Surrogate-model predictions

When a ZrOS(100)/cubic CdS(100) junction is calculated with ML-r2SCAN+rVV10, the work per unit area to separate the interface into two free surfaces is 2.06 J/m2.

We ran ML-r2SCAN+rVV10 on a Ta₂Te₃(20-1)/SrF₂(111) junction (remark: this method failed a lab check: work of separation) and found that its work per unit area to separate the interface into two free surfaces is 0.22 J/m2.